Compound  Space group  System  Theory  Remark  Result
C13H10FN3OS  P-1  -  ML-r2SCAN+rVV10  -  mean electron effective mass 6.5 m_e
NbSi2 on GaN(000-1)  -  -  ML-r2SCAN with HSE06 band edges  this method failed a lab check  electron barrier 0.15 eV
Lu0.6Sr0.4O1.3 deposited on 4H-SiC  -  -  ML-r2SCAN with hybrid band edges  a learned potential made the glass; this method failed a lab check  electron barrier -0.24 eV
R-3m RbSmSe2(0001) on Fm-3m SnTe(100)  -  -  ML-r2SCAN+rVV10 with HSE06 band edges  4f levels left out  valence offset (film less substrate) 0.38 eV
NbZrCo2  P-3  -  ML-r²SCAN  -  predicted band gap 0.00 eV
Cd3BeTe4  I-42m  Li on Cd's site  ML-r2SCAN+rVV10 with HSE06 band edges  further charges may be stable  transition level above valence band (0/-1) 0.06 eV
Ba3Bi3F21Li3Y  C2  -  ML-r²SCAN  -  hole mass 8.8 m_e
largely disordered Cd3Ca/ZrO2 interface  -  -  ML-r²SCAN  a learned potential made the glass; this method failed a lab check  effective work function 3.54 eV
Cd2LaO6Ta (010) surface  Pc  -  ML-r²SCAN  -  ionization energy 6.14 eV
monolayer SnSe2 on Sb(01-12)  -  -  ML-r2SCAN+rVV10  -  unrelaxed work of separation 0.38 J/m²
CsAlO2  R-3m  (21-34) surface, from the bulk band edges  ML-HSE  -  ionization energy 4.28 eV
hexagonal Hf5Ge3(0001) grown on anti-PbCl2-type Cs2S(100)  -  -  ML-r2SCAN+rVV10  this method failed a lab check  work of separation 0.98 J/m²
P-3m1 SnS2(0001) on F-43m CdTe(100)  -  -  ML-r2SCAN+rVV10 with HSE06 band edges  -  valence offset (film less substrate) -1.95 eV
Mg4N6SnV (111) surface  C2  -  ML-r²SCAN  -  surface energy 1.18 J/m2
Ru(0001)/single-layer HfS2 contact  -  -  ML-r2SCAN+rVV10 with HSE06 band edges  this method failed a lab check  electron barrier 0.41 eV
GaAs/In0.375Al0.5Ga0.125As heterostructure, strained to GaAs0.4375Sb0.5625 (110)  -  -  ML-HSE06 + spin-orbit coupling  this method failed a lab check  hole barrier from the first layer into the second 0.36 eV
a-Hf–Ta–Ba–O (25.5 at.% Hf, 5 at.% Ta, 3 at.% Ba and 66.5 at.% O)  -  -  ML-r2SCAN with HSE06's shift  a learned potential made the glass; this method failed a lab check  predicted Tauc gap 5.15 eV
O5SrTi2  P-1  -  ML-r²SCAN  without LO-TO splitting  highest zone-center phonon frequency 852 cm-1
TiOs on 6H-SiC(0001)  -  -  ML-r²SCAN  -  interface energy 2.50 J/m²
B4CoFe2Mn (111) surface  Pba2  -  an ML model of the study of adsorption in HSE06 (starting from r2SCAN's structures)  -  adsorption energy of H by HSE06 -0.45 eV
SrSc2O4  Cmce  (100) surface  ML-r²SCAN  -  ionization energy 5.15 eV
amorphous B50Ta45P5  -  -  ML-r²SCAN  a learned potential made the glass; the modulus is about 15% above a fully relaxed glass's  Young's modulus 281 GPa
S3SbTl3  R3m  -  ML-r²SCAN  -  predicted band gap 1.64 eV
BiIO2Sr  Pnma  -  ML-HSE06+D3  -  electronic permittivity 4.36
amorphous Zr0.6Hf0.4O2 on monolayer MoTe2  -  -  ML-r2SCAN with hybrid band edges  a learned potential made the glass; this method failed a lab check  electron barrier 1.45 eV
InAs/AlAsSb (Sb fraction 0.875) heterostructure, strained to In0.125Al0.875Sb (001)  -  -  ML-HSE06 + spin-orbit coupling  this method failed a lab check  electron barrier from the first layer into the second 1.34 eV
BBeLiO3 (2-10) surface  P-1  -  ML-r²SCAN  -  ionization energy 6.54 eV
C5H14AsNO4  P2_1  -  ML-r2SCAN+rVV10  -  hole mass 12.6 m_e
HfMg4Cu2Pd3Pt  R3m  -  ML-r²SCAN  -  predicted band gap 0.00 eV
MgAl2Te2S2  R-3m  Be on Al's site  an ML model of the study of a defect (r2SCAN+rVV10, against HSE06's band edges, with one trapped carrier's self-interaction removed)  further charges may be stable  defect's formation energy in mid-gap, under the growth that favours it 0.51 eV
barium cobaltate (BaCoO3)  P6_3/mmc  -  ML-r2SCAN+U  -  mean electron effective mass 8.7 m_e
GeOF2  C2221  -  ML-r2SCAN+rVV10  -  shear modulus 13.2 GPa